These calculated values have been blurred a little, so none is exact

According to approximate HSE06, C on O's site next to Ti on Hf's site in monoclinic HfO2 [P21/c] (remark: C_O–Ti_Hf(+6) may not be converged) has a (6+/4+) CTL above the VBM of 2.28 eV.

According to approximate HSE06, a defect pair of a H interstitial defect and N incorporated on the O sublattice in tetragonal SnO has a binding energy for (N_{O}-H_{i})^{0} formed from N_{O}^{-} + H_{i}^{+} (energy cost of separating the pair) of 0.57 eV.

According to approximate HSE06, Al on Hf's site next to Ti on Hf's site in HfZrO4 [Pc] (an ordered alloy) (remark: Al_Hf–Ti_Hf can rearrange into a lower defect) has a (-/2-) CTL above the VBM of 3.82 eV.

At the approximate HSE06 level, Hf on In's site next to W on In's site in bixbyite In2O3 [Ia-3] shows a binding energy for EF at the CBM (energy cost of separating the pair) of -0.53 eV.